# Approximate values from a learned model for known or invented materials (not calculations)

Crystal & Space group & Theory & Electron effective mass m* [m0] \\
\hline
C$_6$H$_8$CuIN$_2$ & P2$_1$/c, No. 14 & ML-r²SCAN+rVV10 & 5.1 \\